compound; symmetry; case; functional; remark; result
ZrCdTiSn; F-43m; -; ML-r2SCAN; -; crystal density 7.52 g/cm³
ZnCa4Se5; I-4, tetragonal; at a temperature of 300 K; ML-r2SCAN+rVV10; -; lattice thermal diffusivity α_L 2.00 mm²/s
Sb3H16Ru3O6; C2/c, monoclinic; -; ML-r2SCAN; -; J_s 0.016 T
AsBiF6; Fmmm; -; ML-r2SCAN+rVV10 shifted to the HSE06 gap; -; reciprocal dispersive power 33.4
Pnma TiSi(001) on R-3m KDyS2(10-14); -; -; ML-r2SCAN+rVV10 with HSE06 band edges; "this method failed a lab check; 4f levels left out"; p-type Schottky barrier height 2.33 eV
Mg2AgCu4In; R-3m, rhombohedral; -; ML-r2SCAN; -; LSPR quality factor −ε′/ε″ (λ = 633 nm) 1.32
TiInO2; P4/nmm, tetragonal; -; ML-r2SCAN; -; imaginary part of the interband dielectric function at 2 eV 5.48
TlScB2O6; Cc; -; ML-r2SCAN; -; maximum polar LO phonon wavenumber 1412 1/cm
TbCoSi2; Cmcm, orthorhombic; -; ML-r2SCAN; -; imaginary part of the interband dielectric function at 2 eV 10.9
Zn10Pt2Rh3WAu6; P4/m, tetragonal; -; ML-r2SCAN; -; g(E_F) 0.297 per eV per atom
YNbPt2Al; I-4m2, tetragonal; -; ML-r2SCAN; -; imaginary part of the interband dielectric function at 0.5 eV 55
Nd2Au4ZrSn3; P-4m2, tetragonal; -; ML-r2SCAN; -; B/G 3.34